{"formula": "CaGa₃Ge", "sg": "Cm", "case": "neutral germanium vacancy defect, Ge-rich growth conditions", "xc": "ML-DFT-r2SCAN", "E_f [eV]": 0.6}
{"formula": "Sr₂₀Si₁₁", "sg": "Amm2", "case": "(102) slab", "xc": "ML-DFT-r2SCAN", "WF [eV]": 2.6}
{"formula": "Mo(110)–TiS₃ monolayer interface", "xc": "ML-r2SCAN+rVV10", "unrelaxed work of adhesion [J/m2]": 5.5}
{"formula": "InSb₀.₀₆₂₅As₀.₉₃₇₅/Hg₀.₀₆₂₅Zn₀.₁₂₅Cd₀.₈₁₂₅Se heterostructure, strained to In₀.₆₂₅Al₀.₃₇₅As (110)", "xc": "ML-HSE06 + SOC", "remark": "this method failed a lab check", "valence band offset of the first layer with respect to the second layer [eV]": 0.9}
{"formula": "amorphous Pb-Ta-O (cation ratio Pb:Ta = 67:33)", "xc": "ML-r2SCAN+rVV10", "remark": "a learned potential made the glass", "energy of formation [eV per atom]": -2.1}
{"formula": "B-terminated NbB₂(0001) covered by Sr(111)", "xc": "ML-r2SCAN+rVV10", "remark": "this method failed a lab check", "ideal work of separation [J/m2]": 3.0}
{"formula": "VN–4H-SiC(0001̄) interface", "xc": "ML-r2SCAN with HSE06 band edges", "remark": "this method failed a lab check", "n-SBH [eV]": 2.2}
{"formula": "MnGeO₃", "sg": "R3̄", "case": "oxygen vacancy hopping, ion charge: -2, path: the easiest", "xc": "ML-HSE06 on a learned potential's paths", "E_mig [eV]": 0.8}